Estimated by a model fitted to DFT

According to surrogate r2SCAN+rVV10, bct Pa(110) deposited on cubic GaAs(100) (remark: this method failed a lab check: work of separation) has a work of separation of 3.13 J/m².